Task: estimate the ML-r2SCAN+rVV10 result for amorphous 84.5In2O3–9.7Sc2O3–5.8ZrO2 (mol%) (remark: a learned potential made the glass).
Answer: ΔE_form -2.04 eV atom⁻¹